A fitted model's guesses for known or invented materials (not first-principles results)

We ran ML-r2SCAN+rVV10 on monolayer WSe2 on VSe2 and found that its unrelaxed interfacial cleavage energy is 0.31 J m⁻². We ran ML-r2SCAN+rVV10 on the TaN (100)–ML GaS interface and found that its unrelaxed interfacial cleavage energy is 2.09 J m⁻². When monolayer BiOI on V(110) is calculated with ML-r2SCAN+rVV10, the unrelaxed interfacial cleavage energy is 1.01 J m⁻². When the Co (0001)–ML phosphorene interface is calculated with ML-r2SCAN+rVV10, the unrelaxed interfacial cleavage energy is 3.27 J m⁻².